| compound | symmetry | case | theory | remark | result |
|---|---|---|---|---|---|
| ScGaO3 | P63/mmc | - | ML-DFT (r2SCAN) | - | mean phonon frequency 378 cm^-1 |
| Mn2Cu3Ni3H18O4 | P-3m1 | - | ML-DFT (PBEsol) | - | N(EF) 0.168 per eV per atom |
| Rh₃AgPb₄ | R3̄m, rhombohedral | - | ML-DFT (r2SCAN) | - | interband contribution to ε2 at 1 eV 36.2 |
| Sr₄Rh₇P₆ | Im3̄m, cubic | - | ML-DFT (r2SCAN) | - | interband contribution to ε2 at 3 eV 9.6 |
| Sr2ZnCuO4 | P4/mmm | at 300 K | ML-DFT (r2SCAN) | - | frequency ω at which the normalized cumulative κL reaches 90% 284 cm^-1 |
| Pd₆InBa₅ | Immm, orthorhombic | - | ML-DFT (r2SCAN) | - | reflectance at a wavelength of 650 nm 46.7 % |
| RbNa₂Be₂H₇ | Pnma, orthorhombic | - | ML-r2SCAN shifted to the HSE06 gap | - | index of refraction at 589 nm 1.68 |
| Y₅SiSe₅ | C2/m, monoclinic | - | ML-r2SCAN+rVV10 | - | product of electrical resistivity ρ and carrier mean free path λ 39.0 ×10⁻¹⁶ Ω m² |
| K4ThMo4O16 | I-43m | - | ML-DFT (r2SCAN) | - | band gap pressure coefficient 5 meV/GPa |
| Sr₃VIn₂S₉ | Pnma, orthorhombic | - | ML-r2SCAN and PBEsol+U | - | sub-bandgap reflectance 0.252 |
| Ca₂PdPt₂ | P4mm, tetragonal | - | ML-DFT (r2SCAN) | - | lowest plasma frequency ωp 2.98 eV |
| AuB₇ | Imma, orthorhombic | - | ML-DFT (r2SCAN) | - | F_vib(50 K) 116.5 meV/atom |
| HgGa₄Sb₄Te | R3m, rhombohedral | Ge substitutional on Sb (Ge_Sb) | ML-r2SCAN+rVV10 with HSE06 band edges | further charges may be stable | (-1/0) thermodynamic transition level below the conduction band edge 0.54 eV |
| CsLiThS3 | Cmcm | - | ML-r2SCAN+rVV10 shifted to the HSE06 gap | - | n∞ 2.13 |
| Al2Pd6Sb3 | P-1 | - | ML-DFT (r2SCAN) | - | maximum plasma frequency 4.01 eV |
| Zr₃AgTe | Cmcm, orthorhombic | neutral vacant Ag site (Va_Ag) | ML-DFT (r2SCAN) | - | vacancy-induced change in total magnetic moment 0.001 μB |